# Predictions of a model fitted to DFT for materials that may not exist

[ML-r2SCAN+U] K3NiTe2O9 [P-3m1]: heat of formation = -1.45 eV per atom
[an ML model of the study of a defect (r2SCAN, against HSE06's band edges, with one trapped carrier's self-interaction removed)] YAlTeO6 [R3m], substitutional titanium impurity at the tellurium site (remark: further charges may be stable): defect formation energy at mid-gap under the most favorable growth conditions = 2.11 eV
[ML-r2SCAN+rVV10] N30H24O4I2 [P-1]: estimated band-gap energy = 3.37 eV
[ML-DFT-PBEsol] Tb2MgGe2 [P4/mbm] (remark: 4f levels left out): estimated band-gap energy = 0.00 eV